However they are worded, all statements below give machine-learned estimates of the named method's results, not calculations or measurements. Some random noise has been added.

As for the Ba-on-Si substitution in the first coordination shell of an interstitial Pd atom in SiGe, ordered as zinc blende (the real alloy is random), the pair binding energy (energy of the isolated neutral defects minus that of the neutral pair) with ML-HSE06 comes out at about 2.42 eV.
The entry for C on a host lattice site and one Zr atom in an interstitial position in adjacent positions in the silicon lattice (remark: all defects neutral) records the ML-HSE06 pair binding energy as 0.4 eV.
If ML-HSE06 is used for a vacancy with one P on neighbouring lattice sites in Si after capturing interstitial Na, the resulting sequential binding energy (energy with which the preformed neutral cluster holds one further neutral interstitial) is about 2.0 eV.
System: Pd at an interstitial site trapped by the Al4V cluster in silicon; functional: ML-HSE06; interstitial detachment energy (cost of moving the added interstitial far from the cluster, all species neutral): about 2.1 eV.
The short answer is that the ML-HSE06 binding energy (cost of moving the two defects far apart, all species neutral) for a pair of adjacent defects in Ge (Fd-3m) comprising the Ru_Ge substitutional defect and the Hf interstitial is 1.9 eV.
The ML-HSE06 value of the neutral complex binding energy for a single In atom replacing Si and Zr on the Si sublattice side by side in SiGe, ordered as zinc blende (the real alloy is random) is about 0.32 eV.
For the defect in silicon made by adding one O atom in an interstitial position to a dopant-vacancy complex of composition Bi3V, the capture energy (drop in energy on adding one neutral interstitial to the neutral cluster) at the ML-HSE06 level of theory is 1.22 eV.
For Y substituting for Ge and one N atom in an interstitial position in adjacent positions in the Ge (Fd-3m) lattice, ML-HSE06 gives the neutral-pair binding energy as 2.1 eV.
Checked the ML-HSE06 defect-defect binding energy for a substitutional Sc atom adjacent to a single Ag atom replacing Si in Si (remark: all defects neutral) and got 1.91 eV.
For interstitial Ni directly beside the Cd_Ge substitutional defect in germanium, the association energy (energy released on pairing, with all species neutral) at the ML-HSE06 level of theory is 1.5 eV.
The trapping energy (energy released when the neutral cluster binds one more neutral interstitial) obtained with ML-HSE06 for the defect in germanium made by adding the N_i defect to the Sn3V complex is about 3.2 eV.
